Estimates, from a fitted model

Columns: ML-estimated dielectric constant; ML-estimated characteristic Debye temperature [kelvin]; ML-estimated hardness [GPa]
MgCeTa$_2$O$_8$ (space group P2/c, no. 13): 21.2 425 9.7
CaTi$_4$Ni$_3$O$_{12}$: 56 658 11.1
F: 2.82 157 0.52
Ca2MnGe2O7: 11.5 369 4.93
K0.54Ag1.46MoO4: 8.7 212 2.13
Sr2AsClO3: 9.5 287 2.59
InTl$_3$F$_6$: 20.6 159 1.14
CsNbB$_2$Se$_6$ (space group Pmn2$_1$, no. 31): 12.0 167 2.47
Ca$_2$Sb$_2$O$_2$S$_3$: 32.0 252 1.90
Ge0.9Si0.1Te: 83 211 1.25
TbHo(PO$_4$)$_2$: 8.6 486 7.5
Hf$_3$TiMnO$_9$: 23.3 447 9.6
NaY(TeO$_4$)$_2$: 12.3 393 5.2
Al$_{0.73}$In$_{0.27}$N: 9.8 680 13.4
NdCsMo2O8: 10.5 268 3.57
MgHfTa$_2$O$_8$ (space group P2/c, no. 13): 19.4 447 9.5